Q: What does ML-r2SCAN with HSE06 band edges give for the Ta_Mo defect in ErMoO4Cl (#12) (remark: further charges may be stable; 4f levels left out)?
A: The E(0/−1) - E_VBM is 1.06 eV.

Task: estimate the ML-r2SCAN+rVV10 with HSE06 band edges result for the Vac_O defect in Al2SiO5 (#15) (remark: further charges may be stable).
Answer: E(0/−1) - E_VBM 7.22 eV

Q: What does ML-r2SCAN with HSE06 band edges give for the Al_Si defect in Sr2GeSiP4 (#82) (remark: further charges may be stable)?
A: The E(0/−1) - E_VBM is 0.09 eV.

Task: estimate the ML-HSE result for the S_Li defect in Li2SrGeS4 (#121) (remark: further charges may be stable).
Answer: E(0/−1) - E_VBM 1.58 eV

Q: What does ML-r2SCAN+rVV10 with HSE06 band edges give for the Vac_Ag defect in Ag2In2TeS3 (#5) (remark: further charges may be stable)?
A: The E(0/−1) - E_VBM is 0.05 eV.

Q: What does ML-HSE give for the Bi_S defect in BaPd2S4 (#11) (remark: further charges may be stable)?
A: The E(0/−1) - E_VBM is 1.13 eV.

Q: What does ML-r2SCAN+rVV10 with HSE06 band edges give for As on S's site in Zn2SeS (Cm) (remark: further charges may be stable)?
A: The E(0/−1) - E_VBM is 0.71 eV.

Q: What does ML-DD-RSH-CAM give for the N_Zn defect in BaZnTi2N4 (#182) (remark: further charges may be stable)?
A: The E(0/−1) - E_VBM is 1.88 eV.

Q: What does ML-DD-RSH-CAM give for the Nb_Hf defect in Hf3ZrS8 (#166) (remark: further charges may be stable)?
A: The E(0/−1) - E_VBM is 1.55 eV.

Q: What does ML-DD-RSH-CAM give for the Co_Ga defect in Cu3Ga3Te4Se2 (#5) (remark: further charges may be stable)?
A: The E(0/−1) - E_VBM is 0.03 eV.

Task: estimate the ML-r2SCAN+rVV10 with HSE06 band edges result for the Nb_Sb defect in NbGa7Sb8 (#216) (remark: further charges may be stable).
Answer: E(0/−1) - E_VBM 0.34 eV

Q: What does ML-HSE give for the Mg_Ga defect in InGaAlSb3 (#44) (remark: further charges may be stable)?
A: The E(0/−1) - E_VBM is 0.02 eV.

Task: estimate the ML-DD-RSH-CAM result for Mg on La's site in Ca2LaNbO6 (Pc) (remark: further charges may be stable).
Answer: E(0/−1) - E_VBM 2.04 eV

Task: estimate the ML-HSE result for the Ni_Sn defect in BiSnNO6 (#163) (remark: further charges may be stable).
Answer: E(0/−1) - E_VBM 0.33 eV

Task: estimate the ML-r2SCAN+rVV10 with HSE06 band edges result for the Li_Mg defect in LiMg2AlSe4 (#40) (remark: further charges may be stable).
Answer: E(0/−1) - E_VBM 1.14 eV

Task: estimate the ML-r2SCAN+rVV10 with HSE06 band edges result for Te on Zn's site in Mg2ZnTe3 (Cc) (remark: further charges may be stable).
Answer: E(0/−1) - E_VBM 1.75 eV

Q: What does ML-HSE give for the P_Ca defect in CaGeP2 (#122) (remark: further charges may be stable)?
A: The E(0/−1) - E_VBM is 0.76 eV.

Task: estimate the ML-HSE result for the C_N defect in YZn3N3 (#4) (remark: further charges may be stable).
Answer: E(0/−1) - E_VBM 0.51 eV

Task: estimate the ML-r2SCAN with HSE06 band edges result for the Au_Ge defect in Ag2BeGeSe4 (#82) (remark: further charges may be stable).
Answer: E(0/−1) - E_VBM 0.80 eV

Task: estimate the ML-HSE result for the Vac_Rb defect in Rb2ZrTe3 (#14) (remark: further charges may be stable).
Answer: E(0/−1) - E_VBM 0.10 eV

Task: estimate the ML-r2SCAN with HSE06 band edges result for the Vac_Cu defect in Ac2CuOsO8 (#2) (remark: further charges may be stable).
Answer: E(0/−1) - E_VBM 0.86 eV

Task: estimate the ML-r2SCAN with HSE06 band edges result for Ga vacancy in Nb2Co2GaBi (I-42d) (remark: further charges may be stable).
Answer: E(0/−1) - E_VBM 0.72 eV

Q: What does ML-HSE give for C on O's site in AgNa2BO3 (Pmmn) (remark: further charges may be stable)?
A: The E(0/−1) - E_VBM is 2.27 eV.

Task: estimate the ML-HSE result for the N_O defect in Sr2WO4 (#15) (remark: further charges may be stable).
Answer: E(0/−1) - E_VBM 0.52 eV

Task: estimate the ML-r2SCAN with HSE06 band edges result for Mg on Ga's site in Ga2AsP (P-4m2) (remark: further charges may be stable).
Answer: E(0/−1) - E_VBM 0.02 eV

Task: estimate the ML-r2SCAN+rVV10 with HSE06 band edges result for the C_Se defect in GaSe (#187) (remark: further charges may be stable).
Answer: E(0/−1) - E_VBM 0.37 eV

Q: What does ML-HSE give for the Vac_Fr defect in PbFr2O2 (#141) (remark: further charges may be stable)?
A: The E(0/−1) - E_VBM is 0.30 eV.

Q: What does ML-r2SCAN with HSE06 band edges give for B on Si's site in Mg2Si (Fm-3m) (remark: further charges may be stable)?
A: The E(0/−1) - E_VBM is 0.01 eV.

Q: What does ML-r2SCAN with HSE06 band edges give for the Vac_B defect in Mg2B24C (#118) (remark: further charges may be stable)?
A: The E(0/−1) - E_VBM is 1.00 eV.

Task: estimate the ML-HSE result for the O_i defect in AlSbO4 (#152) (remark: further charges may be stable).
Answer: E(0/−1) - E_VBM 3.23 eV

Task: estimate the ML-HSE result for the Cu_Sn defect in Mg4Cu7AgSn4Se16 (#1) (remark: further charges may be stable).
Answer: E(0/−1) - E_VBM 0.27 eV

Task: estimate the ML-r2SCAN with HSE06 band edges result for the Li_Mg defect in kieserite (MgSO4·H2O) (remark: further charges may be stable).
Answer: E(0/−1) - E_VBM 1.98 eV